Predictions of a model fitted to DFT for real and hypothetical materials

When WBiSrKO$_6$ in #216 is calculated with ML-HSE06 hybrid DFT, the predicted E$_g$ is 2.9 eV.